Predictions of a model fitted to DFT for known or invented materials (not simulated directly).

ML-r2SCAN run on NaSr3SbO6 (space group R-3c) finished: longitudinal wave speed cL = 5.86 km/s
ML-r2SCAN+rVV10 run on CuIn3As2S2 (space group P-4m2) finished: longitudinal wave speed cL = 4.39 km/s
ML-r2SCAN run on Al2Au3ZnRu4 (space group P-4m2) finished: longitudinal wave speed cL = 4.67 km/s
ML-r2SCAN run on Zr3AgN (space group Cmcm) finished: longitudinal wave speed cL = 5.65 km/s